Compound; Method; Remark; Work per unit area to separate the interface into two free surfaces [J/m^2]
C2/m Al2O3(100) on Pnma SrY2O4(001); ML-r2SCAN+rVV10; this method failed a lab check; 1.19
thortveitite-type lutetium pyrosilicate (010)/cubic ScPd3 (110) interface; ML-r2SCAN+rVV10; this method failed a lab check; 2.27
orthorhombic CaTi2O4 (021)/rhombohedral lithium tantalate (11-20) interface; ML-r2SCAN+rVV10; this method failed a lab check; 2.34
fcc rhodium (111)/rhombohedral RbNdO2 (0001) interface; ML-r2SCAN+rVV10; this method failed a lab check; 0.52
orthorhombic GeAsSe (001)/monoclinic arsenic telluride (001) interface; ML-r2SCAN+rVV10; this method failed a lab check; 0.25
orthorhombic dicalcium silicate (100)/cubic rubidium hexachloroplatinate (100) interface, lattice match 3; ML-r2SCAN+rVV10; this method failed a lab check; 0.43
cubic indium arsenide (100)/orthorhombic SrGa2Te4 (010) interface; ML-r2SCAN+rVV10; this method failed a lab check; 0.56
rhombohedral PdCoO2 (0001)/orthorhombic distrontium silicide (001) interface; ML-r2SCAN+rVV10; this method failed a lab check; 3.68
cubic calcium fluoride (110)/orthorhombic calcium zirconate (100) interface; ML-r2SCAN+rVV10; this method failed a lab check; 1.16
orthorhombic SrCaGe (100)/cubic gallium phosphide (110) interface; ML-r2SCAN+rVV10; this method failed a lab check; 1.09
monoclinic molybdenum dioxide (100)/cubic lead selenide (100) interface; ML-r2SCAN+rVV10; this method failed a lab check; 0.66
β-Ta2N (11-2-1)/tetragonal strontium peroxide (001) interface; ML-r2SCAN+rVV10; this method failed a lab check; 6.60
Pm-3m LuMg(111) on Pnma SrIn2O4(100); ML-r2SCAN+rVV10; this method failed a lab check; 4.41
fcc platinum (111)/cubic beryllium sulfide (110) interface; ML-r2SCAN+rVV10; this method failed a lab check; 1.37
hexagonal Ru7B3 (0001)/rhombohedral MgAl2Se4 (0001) interface; ML-r2SCAN+rVV10; this method failed a lab check; 1.14
P-4m2 HgCdTe2(001) [zincblende (100)] on Pmn21 AgCd2GaS4(100); ML-r2SCAN+rVV10; this method failed a lab check; 0.37
cubic LuRh2 (110)/rhombohedral KPrO2 (10-14) interface; ML-r2SCAN+rVV10; this method failed a lab check; 1.58
tetragonal Nb5Se4 (110)/tetragonal lanthanum oxyfluoride (101) interface; ML-r2SCAN+rVV10; this method failed a lab check; 0.78
Cmc21 MoP2(010) on Cmcm YGe3(010); ML-r2SCAN+rVV10; this method failed a lab check; 2.18
Fm-3m Ca(111) on Fm-3m LuS(100); ML-r2SCAN+rVV10; this method failed a lab check; 1.00
zircon-type gadolinium vanadate (110)/hexagonal indium nitride (10-10) interface; ML-r2SCAN+rVV10; this method failed a lab check; 1.08
Fm-3m HfN(100) on P21/m TaS3(10-2); ML-r2SCAN+rVV10; this method failed a lab check; 1.81
CsCl-type PrHg (100)/trigonal titanium disulfide (0001) interface; ML-r2SCAN+rVV10; this method failed a lab check; 2.81
Fd-3m PrPt2(100) on I4/mmm Bi2O2Se(103); ML-r2SCAN+rVV10; this method failed a lab check; 2.10
cubic Laves phase YPt2 (111)/cubic scandium nitride (100) interface; ML-r2SCAN+rVV10; this method failed a lab check; 1.98
fcc gold (111)/rhombohedral nickel subsulfide (10-11) interface; ML-r2SCAN+rVV10; this method failed a lab check; 1.44
cubic lanthanum monotelluride (100)/half-Heusler lithium zinc nitride (100) interface, lattice match 2; ML-r2SCAN+rVV10; this method failed a lab check; 1.47
tetragonal Y2BiO2 (001)/monoclinic tantalum oxynitride (111) interface; ML-r2SCAN+rVV10; this method failed a lab check; 2.48
Pna21 BiInO3(100) on C2/c Bi2Se3O10(100); ML-r2SCAN+rVV10; this method failed a lab check; 0.89
rock-salt magnesium oxide (100)/α-Ge3N4 (10-10) interface; ML-r2SCAN+rVV10; this method failed a lab check; 1.32
orthorhombic CaAg (001)/hexagonal lithium arsenide (0001) interface; ML-r2SCAN+rVV10; this method failed a lab check; 0.82
tetragonal zinc phosphide (100)/tetragonal pentatungsten trisilicide (101) interface; ML-r2SCAN+rVV10; this method failed a lab check; 2.67